Estimates from a network trained on simulations for possibly hypothetical materials.

O2S4SiTiZr [P-1]
functional: ML-r2SCAN+rVV10
crystal binding energy relative to isolated atoms: 5.69 eV per atom

amorphous P65La20Si15 oxynitride with 34% N
functional: ML-r2SCAN+rVV10
remark: a learned potential made the glass
mean bond length: 1.931 Å